Surrogate-model predictions

Formula & Symmetry & Case & Functional & Remark & Result \\
\hline
cubic BAs & - & Ge_B-V_As complex & estimated HSE06 & - & binding energy at E_F = mid-gap 2.03 eV \\
fluorite CaF2 & - & nearest-neighbour pair of a single Mn atom replacing Ca and a single Sc atom replacing Ca & surrogate HSE06 & shallow levels aren't counted & -1/-2 thermodynamic level below the CBM 0.43 eV \\
wurtzite GaN & P63mc & In on Ga's site next to K on Ga's site & ML-estimated HSE06 & shallow levels aren't counted & thermodynamic charge transition level (+1/0) from the valence band 0.36 eV \\
4H-SiC & P63mc & substitutional Cu on the Si site adjacent to one Se atom in place of a host C atom & ML-HSE06 & - & binding energy (positive if they attract) (between neutral defects) 5.93 eV \\
YF3 & Pnma & migration of interstitial Re, orthorhombic, charge +3 & ML-estimated HSE06 & - & migration barrier 2.13 eV \\
alpha-Al2O3 & - & Sn occupying one Al site in the first coordination shell of Mg substituting for Al & estimated HSE06 & - & pair binding energy at total charge +1 0.15 eV \\
C & Fd-3m & P_C-Cr_i pair & estimated HSE06 & - & pair binding energy at total charge -1 2.84 eV \\
wurtzite ZnO & - & complex of substitutional I on the O sublattice and a Cr interstitial & surrogate HSE06 & shallow levels aren't counted & distance of the +4/+3 level below the conduction band 2.39 eV \\
α-quartz SiO2 & - & 1NN complex of As on the O sublattice with substitutional B on the Si site & ML-predicted HSE06 & - & binding energy (positive if they attract) (Fermi level at the valence band's top) 4.95 eV \\
Hf0.5Zr0.5O2 in hafnia's polar orthorhombic form, with Hf and Zr in alternate (001) planes & - & tantalum replacing a hafnium atom next to a K_i interstitial & ML-predicted HSE06 & - & binding energy (Fermi level at the conduction band's bottom) 0.84 eV \\
cubic BN & - & Hf replacing a B atom paired with a Mg_B substitution & surrogate HSE06 & - & binding energy (attraction positive) for Hf_B(+1) + Mg_B(-1) → Hf_B–Mg_B(0) 0.89 eV \\
cubic In2O3 & - & Si_In-Ta_In complex & estimated HSE06 & - & binding energy (attraction positive) for Si_In(+1) + Ta_In(+2) → Si_In–Ta_In(+3) -0.09 eV \\
A-type La2O3 & - & arsenic substituting for oxygen paired with beryllium at a lanthanum site & surrogate HSE06 & - & binding energy for As_O(+5) + Be_La(-1) → As_O–Be_La(+4) 3.49 eV \\
wurtzite AlN & - & oxygen interstitial beside a B_Al substitution & ML-predicted HSE06 & - & binding energy when E_F lies at mid-gap 0.98 eV \\
β-Ga2O3 & - & nearest-neighbour pair of substitutional Li on the Ga site and Cl on the O sublattice & ML-estimated HSE06 & - & binding energy (positive if they attract) (Fermi level at mid-gap) 1.67 eV \\
rutile GeO2 & - & complex of W replacing a Ge atom and a H interstitial & estimated HSE06 & shallow levels aren't counted & transition level for +2/+1 relative to the VBM 2.71 eV \\